Surrogate-model predictions

estimated r2SCAN+rVV10 predicts that P-62m TaN(11-20)/Fm-3m GeTe(100) (remark: this method failed a lab check: work of separation) has a work of separation of 0.78 J/m^2.
estimated r2SCAN+rVV10 predicts that Fm-3m Pd(111)/I4/mcm CuAl2(211) has a work of separation of 4.42 J/m^2.
estimated r2SCAN+rVV10 gives R3m Sb2TeSe2(0001)/F-43m ZnSe(111)B a work of separation of 0.39 J/m^2.
estimated r2SCAN+rVV10 predicts that Fm-3m HfN(100)/P6/mmm ZrB2(0001) has a work of separation of 3.8 J/m^2.